A fitted model's guesses for possibly hypothetical materials

Task: estimate the ML-r2SCAN result for As2Ga4GeSe (I-42m).
Answer: electronic permittivity 12.0

Task: estimate the ML-r2SCANh result for FSbSe2 (I-42d).
Answer: electronic permittivity 6.56

Q: What does ML-HSE06 give for Cu4Sc3GaO8 (P63/mmc)?
A: The electronic permittivity is 4.65.

Q: What does ML-HSE06 give for FrMo2O8Sb (C2/c)?
A: The electronic permittivity is 3.74.

Task: estimate the ML-HSE06 result for F7Rb3Ti (P4/mbm).
Answer: electronic permittivity 2.14

Task: estimate the ML-HSE06 result for Ba2Sr8Se5O5 (P-1).
Answer: electronic permittivity 4.13

Task: estimate the ML-r2SCAN result for Ba2P2O7 (C2/c).
Answer: electronic permittivity by r2SCAN 2.70

Q: What does ML-HSE06 give for CsV(HAsO3)2 (Cmc21)?
A: The electronic permittivity is 3.10.

Q: What does ML-r2SCAN give for CdInGaSnAs2P2 (P1)?
A: The electronic permittivity by r2SCAN is 11.6.

Q: What does ML-HSE06 give for C5H4NiN2O5 (P21)?
A: The electronic permittivity is 2.83.

Task: estimate the ML-HSE06, on the structure from r2SCAN result for BaCa2O12SrZr4 (Cmcm).
Answer: electronic permittivity 4.05

Q: What does ML-r2SCAN give for BiCsSn (P63mc)?
A: The electronic permittivity is 14.6.

Q: What does ML-r2SCAN give for Cs2H8Ru (C2/c)?
A: The electronic permittivity is 2.91.

Q: What does ML-HSE06 give for Be2O3Pd (P42/mmc)?
A: The electronic permittivity is 4.44.

Task: estimate the ML-HSE06 result for KCuZr2F11 (P-1).
Answer: electronic permittivity 2.18

Q: What does ML-r2SCAN give for Ta2SiO7 (Cccm)?
A: The electronic permittivity by r2SCAN is 4.11.

Task: estimate the ML-r2SCAN result for Ca3O24RhV12 (R3m).
Answer: electronic permittivity 7.84

Task: estimate the ML-HSE06, on the structure from r2SCAN+U result for Ni2O8Si2Ti (P21/c).
Answer: electronic permittivity 3.57

Task: estimate the ML-HSE06 result for Bi2CsO9TaTe (Pbam).
Answer: electronic permittivity 4.44

Task: estimate the ML-PBEsol+U, on the structure from r2SCAN+rVV10 result for Ce10La3Na15Se30Y2 (C2).
Answer: electronic permittivity 5.67

Q: What does ML-r2SCAN give for Cu8WMo3Te16 (P-4m2)?
A: The electronic permittivity by r2SCAN is 10.6.

Task: estimate the ML-r2SCAN result for HfO16Tc3Zr4 (P212121).
Answer: electronic permittivity by r2SCAN 6.38

Q: What does ML-r2SCAN give for AlBaO5Ta (C2/c)?
A: The electronic permittivity is 3.79.

Q: What does ML-r2SCANh give for BeCdSi2P4 (I-4)?
A: The electronic permittivity is 8.9.

Q: What does ML-r2SCAN give for CdNa2Te2 (Ibam)?
A: The electronic permittivity by r2SCAN is 5.57.

Task: estimate the ML-HSE06 result for Zr2FePtSb2 (I-42d).
Answer: electronic permittivity 16.4

Q: What does ML-r2SCAN+rVV10 and PBEsol+U give for Cl14Cs5Cu3Pu (Pbca)?
A: The electronic permittivity is 4.22.

Task: estimate the ML-HSE06 result for Gd2MgO4 (P21/m).
Answer: electronic permittivity 3.62

Q: What does ML-HSE06, on the structure from r2SCAN+rVV10 give for SSi (Cmc21)?
A: The electronic permittivity in HSE06 is 6.46.

Task: estimate the ML-r2SCAN and r2SCAN+rVV10 result for P2S8Sr3 (R-3c).
Answer: electronic permittivity 4.29

Task: estimate the ML-r2SCAN result for CaP4 (P21/c).
Answer: electronic permittivity by r2SCAN 8.4

Task: estimate the ML-r2SCAN result for Hf2Rh2InSb (I-42d).
Answer: electronic permittivity 16.6